Estimates, from a fitted model

Columns: ML-estimated volume per atom [Å³]; ML-estimated highest phonon frequency [cm⁻¹]
W3H9P3Br4O4: 16.15, 2600
V3Na18C4Se6N2O22: 15.49, 1518
PrBi2OF7: 14.73, 571
Cs2Si0.08Sn0.92As2Se9: 31.8, 343
PrNiSb: 22.5, 201
Ir0.74V0.26Pd7: 14.56, 226
Yb5I2H6S5: 18.99, 1358
NiHgC4S4O4: 19.33, 1792
TaH8Se2S10N6: 16.66, 2385
As0.96Sb0.04: 22.5, 256
KVB2O6: 12.50, 1380
Na2SrMgTa2O8: 12.54, 834
CrBH6C4N1.92O0.08F5: 10.91, 3199
AgCo2Se2: 17.45, 274
Cs2NaDyBr6: 36.2, 194
NdTiSe3: 22.6, 258
La2WC2: 18.78, 797
Y0.7Er0.3NO4: 12.04, 1365
NaSbH10C4Se2F6: 12.27, 2760
Be3Si3Ni4Te3O16: 11.56, 1008
Mn2CoGe2Se7: 23.4, 304
NaRb3SiO4: 17.92, 913
Y0.97Ba0.03Rh3C0.444: 15.33, 452
Ba2Sm0.75Ho0.25TaO6: 15.46, 819
Pr3NbO7: 14.50, 800
RbAg4Si6 [P-6m2]: 19.46, 427
Cd3Te2Cl2 [I213]: 28.6, 228
Ca2B5H2S10Cl [P1]: 18.66, 1816
Sr3Fe2Si3O12: 12.06, 966
Cr3MoO10: 14.52, 1029
KH6ClN2: 12.06, 3298
AlNd3Se7Co: 24.1, 326